formula  functional  remark  result
GaAs0.625Sb0.375/Si0.75Ge0.25 on GaAs(110)  ML-HSE06 with spin–orbit coupling  this method failed a lab check  valence band offset (GaAs0.625Sb0.375 relative to Si0.75Ge0.25) 0.47 eV
Al0.0625Ga0.9375As/AlAs on Ge(110)  ML-HSE06 with spin–orbit coupling  this method failed a lab check  valence band offset (Al0.0625Ga0.9375As relative to AlAs) 0.56 eV
InGaP (In fraction 0.8125)/In0.5Al0.5As0.0625P0.9375 heterojunction, strained to MgS0.1875Se0.8125 (001)  ML-HSE06 with spin–orbit coupling  this method failed a lab check  valence band offset (In0.8125Ga0.1875P relative to In0.5Al0.5As0.0625P0.9375) 0.17 eV
In0.1875Ga0.8125As0.0625Sb0.9375/AlGaSb (Al fraction 0.875) heterojunction, strained to InP0.625Sb0.375 (001)  ML-HSE06 with spin–orbit coupling  this method failed a lab check  valence band offset (In0.1875Ga0.8125As0.0625Sb0.9375 relative to Al0.875Ga0.125Sb) 0.41 eV